Machine-learning estimates, not calculations

* orthorhombic ThS2(011) covered by orthorhombic Sr2SnS4(010): estimated r²SCAN+rVV10 W_sep 0.86 J/m^2
* hexagonal V2AlC(10-10) covered by tetragonal Sn(100): estimated r²SCAN+rVV10 W_sep 1.67 J/m^2
* hexagonal TaSi2(0001) covered by hexagonal Mo2GaC(0001): estimated r²SCAN+rVV10 W_sep 5.2 J/m^2
* monoclinic SrAl4O7(110) covered by hexagonal V2AlC(0001): estimated r²SCAN+rVV10 (remark: this method failed a lab check: work of separation) W_sep 2.24 J/m^2
* bcc Nb(110) covered by orthorhombic ScGe(010): estimated r²SCAN+rVV10 W_sep 2.72 J/m^2
* LiGaO2(010) (β-NaFeO2 type) covered by CuZn(110): estimated r²SCAN+rVV10 (remark: this method failed a lab check: a work of adhesion's change between two substrates) W_sep 1.23 J/m^2
* orthorhombic Mo2C(101) covered by cubic PtAl(111): estimated r²SCAN+rVV10 W_sep 4.02 J/m^2
* cubic CoAl(110) covered by cubic CoSi2(110): estimated r²SCAN+rVV10 W_sep 3.77 J/m^2
* zinc-blende ZnTe(110) covered by rhombohedral InF3(10-14): estimated r²SCAN+rVV10 W_sep 0.82 J/m^2
* pyrite-type RuTe2(100) covered by hexagonal YCu5(11-21): estimated r²SCAN+rVV10 (remark: this method failed a lab check: work of separation) W_sep 2.27 J/m^2
* tetragonal BaWO4(001) covered by hexagonal Re(0001): estimated r²SCAN+rVV10 (remark: this method failed a lab check: work of separation) W_sep 0.89 J/m^2
* cubic LiCl(100) covered by cubic CaSe(100): estimated r²SCAN+rVV10 W_sep 0.28 J/m^2